Learned estimates of DFT results for materials that may not exist.

ML-r2SCAN+rVV10 with HSE06 band edges predicts that monolayer BiOBr on Pt(111) (remark: this method failed a lab check) has an electron injection barrier of 0.19 eV.
ML-r2SCAN+rVV10 with HSE06 band edges predicts that a tin(101) contact to monolayer WSi2N4 (remark: this method failed a lab check) has an electron injection barrier of 1.09 eV.
ML-r2SCAN+rVV10 with HSE06 band edges predicts that a gold(110) contact to monolayer bismuth telluride (remark: this method failed a lab check) has an electron injection barrier of -0.67 eV.
ML-r2SCAN+rVV10 with HSE06 band edges predicts that monolayer Bi2Te3 on NbSe2 (remark: this method failed a lab check) has an electron injection barrier of 0.37 eV.
ML-r2SCAN+rVV10 with HSE06 band edges gives a tantalum(111) contact to monolayer bismuth oxyiodide (remark: this method failed a lab check) an electron injection barrier of -0.69 eV.
ML-r2SCAN+rVV10 with HSE06 band edges predicts that monolayer MoSi2N4 on 1T-TaS2 (remark: this method failed a lab check) has an electron injection barrier of 1.60 eV.
ML-r2SCAN+rVV10 with HSE06 band edges gives monolayer TiS3 on ZrC(100) (remark: this method failed a lab check) an electron injection barrier of 0.17 eV.
ML-r2SCAN+rVV10 with HSE06 band edges gives a Td-MoTe2 contact to monolayer germanium monosulfide (remark: this method failed a lab check) an electron injection barrier of 1.64 eV.
ML-r2SCAN+rVV10 with HSE06 band edges predicts that monolayer InSe on W(110) (remark: this method failed a lab check) has an electron injection barrier of 1.05 eV.
ML-r2SCAN+rVV10 with HSE06 band edges gives a gold(111) contact to monolayer WSSe (S side down) (remark: this method failed a lab check) an electron injection barrier of 0.62 eV.
ML-r2SCAN+rVV10 with HSE06 band edges gives a palladium(111) contact to monolayer bismuth selenide (remark: this method failed a lab check) an electron injection barrier of -0.49 eV.
ML-r2SCAN+rVV10 with HSE06 band edges predicts that a platinum(110) contact to monolayer molybdenum diselenide (remark: this method failed a lab check) has an electron injection barrier of 0.94 eV.
ML-r2SCAN+rVV10 with HSE06 band edges predicts that an arsenic(01-12) contact to monolayer gallium selenide (remark: this method failed a lab check) has an electron injection barrier of 1.06 eV.
ML-r2SCAN+rVV10 with HSE06 band edges predicts that a zirconium nitride (100) contact to monolayer molybdenum ditelluride (remark: this method failed a lab check) has an electron injection barrier of 0.40 eV.
ML-r2SCAN+rVV10 with HSE06 band edges predicts that a gallium(010) contact to monolayer MoSi2N4 (remark: this method failed a lab check) has an electron injection barrier of 0.79 eV.
ML-r2SCAN+rVV10 with HSE06 band edges predicts that monolayer GaS on NiSi2(110) (remark: this method failed a lab check) has an electron injection barrier of 1.08 eV.
ML-r2SCAN+rVV10 with HSE06 band edges predicts that a hafnium(0001) contact to monolayer zirconium diselenide (remark: this method failed a lab check) has an electron injection barrier of 0.36 eV.
ML-r2SCAN+rVV10 with HSE06 band edges gives a platinum(111) contact to monolayer tin selenide (remark: this method failed a lab check) an electron injection barrier of 0.87 eV.
ML-r2SCAN+rVV10 with HSE06 band edges predicts that an iridium ditelluride contact to monolayer bismuth oxybromide (remark: this method failed a lab check) has an electron injection barrier of 0.17 eV.
ML-r2SCAN+rVV10 with HSE06 band edges gives monolayer phosphorene on Sb(0001) (remark: this method failed a lab check) an electron injection barrier of 0.54 eV.
ML-r2SCAN+rVV10 with HSE06 band edges gives a ruthenium(10-11) contact to monolayer hafnium diselenide (remark: this method failed a lab check) an electron injection barrier of 0.29 eV.
ML-r2SCAN+rVV10 with HSE06 band edges predicts that a copper(111) contact to monolayer gallium(II) sulfide (remark: this method failed a lab check) has an electron injection barrier of 0.55 eV.
ML-r2SCAN+rVV10 with HSE06 band edges gives a titanium(10-10) contact to monolayer platinum diselenide (remark: this method failed a lab check) an electron injection barrier of 1.77 eV.
ML-r2SCAN+rVV10 with HSE06 band edges predicts that monolayer ZrSe2 on Cu(110) (remark: this method failed a lab check) has an electron injection barrier of 0.24 eV.
ML-r2SCAN+rVV10 with HSE06 band edges gives a rhodium(100) contact to monolayer zirconium disulfide (remark: this method failed a lab check) an electron injection barrier of 0.68 eV.
ML-r2SCAN+rVV10 with HSE06 band edges gives a tantalum carbide (100) contact to monolayer zirconium diselenide (remark: this method failed a lab check) an electron injection barrier of 0.23 eV.
ML-r2SCAN+rVV10 with HSE06 band edges gives a tungsten disilicide (110) contact to monolayer bismuth oxyiodide (remark: this method failed a lab check) an electron injection barrier of -0.58 eV.
ML-r2SCAN+rVV10 with HSE06 band edges predicts that a graphite contact to monolayer bismuth oxyiodide (remark: this method failed a lab check) has an electron injection barrier of -0.15 eV.
ML-r2SCAN+rVV10 with HSE06 band edges predicts that monolayer HfSe2 on Ta(111) (remark: this method failed a lab check) has an electron injection barrier of 0.29 eV.
ML-r2SCAN+rVV10 with HSE06 band edges predicts that a vanadium nitride (100) contact to monolayer tin monosulfide (remark: this method failed a lab check) has an electron injection barrier of 0.60 eV.
ML-r2SCAN+rVV10 with HSE06 band edges predicts that an antimony(01-12) contact to monolayer platinum disulfide (remark: this method failed a lab check) has an electron injection barrier of 0.62 eV.
ML-r2SCAN+rVV10 with HSE06 band edges predicts that a palladium(111) contact to monolayer tin monoxide (remark: this method failed a lab check) has an electron injection barrier of 1.89 eV.